Neural-network predictions for materials that may not exist (not calculations)

When VBr2 (2L) is calculated with ML-r²SCAN+rVV10 (remark: this method failed a lab check), the separation work is 0.205 J m-2.